Estimates, from a fitted model

For each compound: ML-estimated T_m [K]; ML-estimated Debye temperature θ_D [K]
InRu2: 1661, 295
Br15Cs3Tb2Y2: 1002, 125
I2O7: 465, 275
BaPr: 1077, 127
CrIn: 1253, 294
Cl3HgK [Cmmm]: 579, 159
In2Mg7S16Sn3: 1309, 320
Cl18Cs3MoNdSe2: 566, 144
CdEu: 1076, 169
Fe3.14Pt0.86: 1652, 316
Eu3Al5: 1337, 290
EuPd: 1314, 173
AlBi25O39: 1150, 233
Sr5BaO6: 2411, 388
K3LaI6 [Fm-3m]: 848, 114
CaIn2K6O7: 1265, 307
OS2Yb2: 1800, 272
RbZn2: 577, 150
I3N: 306, 102
Br3Ge: 301, 113
As2BiCuSe6: 766, 175
Sn3Ta5 [I4/mcm]: 2069, 253
Na8O6Zr: 1468, 496
EuNi2Si2: 1640, 328
CuNi2O6: 1082, 453
BrGdSe [Pmmn]: 1481, 170
Ge3Ni: 834, 358
Fe7Ga3: 1430, 382
Br3OV: 392, 139
P4PbTe3: 843, 182
Na1.65Rb0.35: 364, 122
F31Li7Zr6: 949, 405